ML-HSE06 hybrid DFT gives a-Si0.82Y0.18O1.02N0.6 (remark: a learned potential made the glass) an estimated E_g including tail states of 4.52 eV.
ML-HSE06 hybrid DFT gives a-Ge15As7Te64Se14 (at.%) (remark: a learned potential made the glass) an estimated band gap excluding tail states of 1.40 eV.
ML-r2SCAN meta-GGA predicts that a-SiO2–Ta2O5 (94.7 mol% SiO2, 5.3 mol% Ta2O5) (remark: a learned potential made the glass) has an estimated E_g including tail states of 4.66 eV.
ML-r2SCAN meta-GGA predicts that a-Al2O3–SiO2–Ta2O5 (44.1 mol% Al2O3, 52.9 mol% SiO2, 2.9 mol% Ta2O5) (remark: a learned potential made the glass) has an estimated E_g including tail states of 4.31 eV.
ML-r2SCAN meta-GGA gives a-Y2O3–Ta2O5–Al2O3 (51 mol% Y2O3, 27 mol% Ta2O5, 22 mol% Al2O3) (remark: a learned potential made the glass) an estimated E_g including tail states of 4.08 eV.
ML-HSE06 hybrid DFT predicts that amorphous As70Ta19Ti11 oxynitride with 10% N (remark: a learned potential made the glass) has an estimated E_g including tail states of 3.59 eV.
ML-r2SCAN meta-GGA predicts that a-GeO2–Al2O3–La2O3 (65.8 mol% GeO2, 21.5 mol% Al2O3, 12.8 mol% La2O3) (remark: a learned potential made the glass) has an estimated E_g including tail states of 3.86 eV.
ML-HSE06 hybrid DFT gives amorphous Si78Sc22 oxynitride with 38% N (remark: a learned potential made the glass) an estimated E_g including tail states of 4.21 eV.